Estimates, from a fitted model

As discussed, the ML-estimated melting point of Sr3Bi4 is 1282 K.

As discussed, the ML-estimated melting point of Sr$_3$SnO$_5$ is 2497 K.